Within ML-r²SCAN+U, RbCoO2 in P4/nmm (at 300 K) is found to have a C<sub>V</sub> of 2.2 MJ/(m³ K).
TmTlTe<sub>2</sub> in No. 166 (at T = 300 K) was studied in ML-r²SCAN+rVV10, where its C<sub>V</sub> equals 1.2 MJ/(m³ K).